Estimates, from a fitted model

For each compound: ML-estimated bulk modulus B [GPa]; ML-estimated enthalpy of formation [eV/atom]; ML-estimated Debye temperature [kelvin]
ZnRhP [P-62m, No. 189] 149, -0.57, 320
beryllium arsenide 83, -0.28, 500
GaP0.99Ge0.01 86, -0.51, 440
Zn0.8Mn0.2Se 61, -0.9, 250
Rb1.1Na0.9NiO2 37.5, -1.4, 260
Sc1.46Zr0.4F2.54 83, -3.3, 450
Ir0.4Ru0.6 325, -0.02, 470
Eu0.8Ce0.2Pd3B0.32 134, -0.69, 230
Ba3I1.25Br0.75O2 32.8, -2.8, 170
BiC6O8F5 13.9, -1.3, 220
ZnAl2C4N4 43.7, -0.28, 350
Ti1.14Fe0.86O3 160, -2.7, 540
HfS5 25.0, -0.9, 200
TlSn2F5 16.9, -2.2, 170
CsHfSN 56, -1.6, 210
TaSb12W4 112, -0.02, 270